Values estimated by a neural network for real and hypothetical materials (not calculations).

film of orthorhombic ZrTe5(010) on orthorhombic Ca2SnO4(010) by ML-r²SCAN+rVV10 with HSE06 band edges (remark: this method failed a lab check) -> hole barrier 2.75 eV
K5AgI4 in I4/mmm by ML-r²SCAN+rVV10 shifted to the HSE06 gap -> refractive index at 589 nm (across c) 2.05
La4TiAlV2Mo4 in I-4 by ML-r2SCAN meta-GGA -> hydrostatic bulk modulus 84 GPa
Er3MnCrS7 in P63 by ML-r2SCAN meta-GGA -> transverse sound speed 2.64 km/s